Approximate values from a learned model

[ML-r²SCAN] LiPr2OsO6 in P21/c, at 300 K: frequency below which heat is carried (50%) = 51.3 cm-1